# A fitted model's guesses for known or invented materials

- C₁₄H₂₄O₆Rb₂ (space group R3m, no. 160): ML-r2SCAN+rVV10 ∂E_g/∂p 40 meV/GPa
- VP₂H₁₅C₁₂F₉ (space group P1̄, no. 2): ML-r2SCAN+rVV10 ∂E_g/∂p -22 meV/GPa